Calculated results with some random noise added

monoclinic HfO2 [P21/c], La on Hf's site next to Sn on Hf's site; approximate HSE06; binding energy (positive if they attract) (La_Hf(0) + Sn_Hf(0) → La_Hf–Sn_Hf(0)) 0.51 eV
4H-carborundum [P6₃mc, hexagonal], complex of Ga at the Si position and B at the C position; approximate HSE06; binding energy (positive if they attract) (B_C(0) + Ga_Si(-1) → B_C–Ga_Si(-1)) 0.49 eV
wurtzite GaN [P63mc], Al on Ga's site next to O on N's site; approximate HSE06; binding energy (positive if they attract) (between neutral defects) 0 eV